Estimates, from a fitted model

For each compound: ML-estimated average atomic volume [Å³]; ML-estimated room-temperature thermal conductivity [W/(m K)]; ML-estimated bulk modulus [GPa]
monoclinic BaTi2H6O8 [#14] is 10.28 1.49 48.5
CsHC3S2O4F6 is 15.69 1.03 9.7
Li2Ta4O11 is 11.37 3.73 141
NdNi2O5 is 11.15 3.47 161
Fe2Cu2Si4S13 is 19.73 2.41 45.5
Ta3Bi3.2Fe0.8O14 is 13.20 1.59 105
K0.12Cs1.88WS4 is 32.7 0.88 14.0
Na4Si2O5 is 13.03 2.81 58